Machine-learning estimates, not calculations

- HfSiO4 (I41/amd), Sc migration by the interstitial mechanism, zircon-type, charge +3: ML-predicted HSE06 migration barrier 0.83 eV
- α-Al2O3, Fe_Al substitution beside Ca replacing an Al atom: ML-estimated HSE06 association energy for Ca_Al(-1) + Fe_Al(-2) → Ca_Al–Fe_Al(-3) -0.65 eV
- Si (Fd-3m), C on the Si site paired with a Si vacancy carrying total charge -1, diamond-cubic: surrogate HSE06 kinetic barrier to long-range diffusion 2.68 eV
- alpha-SnO, first-neighbour pair formed by substitutional Sc on the Sn site and a single S atom replacing O: estimated HSE06 complex binding energy for total charge -1 0.04 eV
- alpha-quartz GeO2, nearest-neighbor pair of titanium replacing a germanium atom and a fluorine atom occupying an oxygen site: surrogate HSE06 fixed-charge binding energy for F_O(-1) + Ti_Ge(0) → F_O–Ti_Ge(-1) 0.33 eV
- La2O3 (P-3m1), interstitial Br atoms, q = +1, hexagonal: ML-r2SCAN migration barrier 1.12 eV
- diamond-cubic Ge (Fd-3m), As on Ge's site next to interstitial N: ML-predicted HSE06 energy lowering upon pairing, As_Ge(+1) + N_i(-1) → As_Ge–N_i(0) 0.71 eV
- wurtzite ZnO, nearest-neighbour configuration of the N interstitial and interstitial H: surrogate HSE06 binding energy when E_F lies at the valence band's top -0.46 eV
- 4H-SiC, germanium on the silicon site paired with interstitial nickel: surrogate HSE06 binding energy for all-neutral constituents 0.08 eV
- bulk hexagonal BN, Sr on B's site next to interstitial Cr: surrogate HSE06 binding energy for all-neutral constituents 4.65 eV
- HfO2 (Pca21), complex of Ta at a Hf site and a N_i interstitial: ML-estimated HSE06 pair binding energy (Ta_Hf(0) + N_i(-1) → Ta_Hf–N_i(-1)) 0.41 eV
- beta-Si3N4, C on N's site next to In on Si's site: ML-HSE06 stabilization energy of the pair in C_N(+1) + In_Si(0) → C_N–In_Si(+1) 0.94 eV
- fluorite CeO2, nearest-neighbour configuration of a single C atom replacing O and a single Na atom replacing Ce: ML-estimated HSE06 (remark: shallow levels aren't counted) -1/-3 ionization level above the VBM 3.01 eV
- monoclinic ZrO2 (P21/c), Cl atom occupying an O site paired with Mo substituting for Zr: ML-estimated HSE06 binding energy (positive if they attract) (Cl_O(-1) + Mo_Zr(-1) → Cl_O–Mo_Zr(-2)) 0.87 eV
- cubic BAs (F-43m), interstitial K next to interstitial Ni: ML-predicted HSE06 binding energy with the Fermi level at the conduction band's bottom 0.11 eV
- zinc-blende GaP, complex of an extra, interstitial carbon atom and an extra, interstitial copper atom: estimated HSE06 charge-neutral pair binding energy 1.86 eV
- 2H-WS2, nearest-neighbour configuration of Ta on the W sublattice and Ta substituting for W: estimated HSE06 binding energy (positive if they attract) (Ta_W(-1) + Ta_W(-1) → Ta_W–Ta_W(-2)) -0.63 eV
- alpha-GaN, Zn on Ga's site next to interstitial Cl: surrogate HSE06 pair binding energy (Zn_Ga(-1) + Cl_i(+1) → Zn_Ga–Cl_i(0)) 1.09 eV
- rutile (TiO2), empty Ti lattice site next to Cu occupying one Ti site: estimated HSE06 (remark: shallow levels aren't counted) -1/-5 level, VBM-referenced 1.18 eV
- monoclinic Ga2O3, Sc at a Ga site next to an extra, interstitial F atom: ML-predicted HSE06 binding energy associated with Sc_Ga(0) + F_i(0) → Sc_Ga–F_i(0) 0.46 eV
- AlN (P63mc), interstitial manganese diffusion, wurtzite, charge +2: ML-predicted r2SCAN energy barrier for diffusion (excluding formation) 1.96 eV
- bixbyite Sc2O3, Be_Sc-Be_i complex: surrogate HSE06 charge-conserving binding energy for Be_Sc(-1) + Be_i(0) → Be_Sc–Be_i(-1) 1.19 eV
- zinc-blende CdTe, one As atom in place of a host Te atom and a single Li atom replacing Cd on neighbouring sites: estimated HSE06 binding energy (Fermi level at the valence band's top) 0.59 eV
- diamond, substitutional S on the C site immediately neighbouring the Cl_C substitutional defect: ML-estimated HSE06 (remark: shallow levels aren't counted) E(-1/-2) − E_VBM 4.95 eV
- BeO (P63mc), Cl hopping via vacancies, wurtzite, on O's site, paired with a vacancy of O, charge -1: ML-estimated r2SCAN migration barrier 5.56 eV
- HfZrO4 (Pc), Te_O-V_Hf pair, an ordered alloy: ML-predicted HSE06 fixed-charge binding energy for Te_O(0) + v_Hf(-4) → Te_O–v_Hf(-4) 1.95 eV
- zinc-blende SiGe (F-43m), bismuth replacing a silicon atom paired with platinum replacing a germanium atom, an ordered alloy: surrogate HSE06 (remark: shallow levels aren't counted) 0/-1 level relative to the VBM 0.61 eV
- bulk 2H-MoS2, missing S atom beside substitutional Be on the Mo sublattice: estimated HSE06 (remark: shallow levels aren't counted) energy of the -1/-2 transition above the valence band top 0.97 eV
- α-quartz SiO2, B_Si-Zn_Si pair: ML-HSE06 association energy for B_Si(-1) + Zn_Si(-2) → B_Si–Zn_Si(-3) -1.76 eV
- zinc-blende AlAs, extra H atom between lattice sites adjacent to the V_Al defect: estimated HSE06 binding energy (positive if they attract) (v_Al(-2) + H_i(+1) → v_Al–H_i(-1)) 2.08 eV
- LiTaO3 (R3c), interstitial W diffusion, rhombohedral, charge +3: ML-estimated r2SCAN activation energy for migration 2.75 eV
- zinc-blende GaAs, oxygen at an arsenic site beside a sodium atom occupying a gallium site: ML-HSE06 neutral complex dissociation energy 2.74 eV